Learned estimates of DFT results for real and hypothetical materials (not first-principles results).

the (100) tetragonal BaAuZn2Ga surface (#107) was studied in ML-r2SCAN+rVV10, where its WF equals 3.42 eV.